ML estimates for real and hypothetical materials.

[ML-r2SCAN] orthorhombic Al₄Ni₃Pd₈Si₄Y (Amm2, no. 38): plasma frequency = 3.6 eV
[ML-r2SCAN] hexagonal AuSb₂Sm (P6₃/mmc, no. 194): plasma frequency = 4.1 eV
[ML-r2SCAN] ZnMnScS4 (P-62m): plasma frequency = 1.4 eV
[ML-r2SCAN] cubic Nb₇Pt₃ (Im3̄m, no. 229): plasma frequency = 3.2 eV
[ML-r2SCAN] tetragonal AlNbPt (I4mm, no. 107): plasma frequency = 4.5 eV
[ML-r2SCAN] tetragonal Au₉MnSbSi (P4/mmm, no. 123): plasma frequency = 5.1 eV
[ML-r2SCAN+rVV10] tetragonal Ba₂S (P4/nmm, no. 129): plasma frequency = 2.0 eV
[ML-r2SCAN] YScCr2Ge8Se2O6 (C2): plasma frequency = 1.8 eV
[ML-r2SCAN+rVV10] tetragonal LaSb₂Y (P4/mmm, no. 123): plasma frequency = 1.7 eV
[ML-r2SCAN] orthorhombic AuNiRhZr (Pmmm, no. 47): plasma frequency = 2.6 eV
[ML-r2SCAN] tetragonal IrNbRuTa (I4̄m2, no. 119): plasma frequency = 6.5 eV
[ML-r2SCAN] tetragonal Co₃Ru₅Sc₅SnZr₂ (I4/mmm, no. 139): plasma frequency = 3.2 eV
[ML-r2SCAN] monoclinic Ga₄Ge₂Sr₃ (C2/m, no. 12): plasma frequency = 2.8 eV
[an ML model of the bands' velocities (r2SCAN, with PBEsol's spin-orbit correction)] rhombohedral AcAl₅Ni₂Ru₂Sb₄ (R3, no. 146): plasma energy in r2SCAN = 2.0 eV
[ML-r2SCAN] orthorhombic Ca₂CoRh₂ (Immm, no. 71): plasma frequency = 3.9 eV
[ML-r2SCAN+U] tetragonal CuO₆RuSr₂ (I4/mmm, no. 139): plasma frequency = 1.7 eV
[ML-r2SCAN] LaNiZnB2C (I-4m2): plasma frequency = 4.3 eV
[ML-r2SCAN] Zn4In3Ga9Cu32 (Fm-3m): plasma frequency = 5.5 eV
[ML-r2SCAN+rVV10] MgNi2Bi (P4/mmm): plasma frequency = 5.4 eV
[ML-r2SCAN] orthorhombic Ag₄Mg₂Ru (Cmmm, no. 65): plasma frequency = 4.8 eV
[ML-r2SCAN] monoclinic Al₂IrTa₂ (C2/m, no. 12): plasma frequency = 3.6 eV
[ML-r2SCAN+rVV10] monoclinic As₂GeLa₄S (P2/m, no. 10): plasma frequency = 1.4 eV
[ML-r2SCAN] orthorhombic GeMgSr (Pnma, no. 62): plasma frequency = 0.4 eV
[ML-r2SCAN] monoclinic Ga₃Mg₁₀Zn₃ (P2/m, no. 10): plasma frequency = 5.3 eV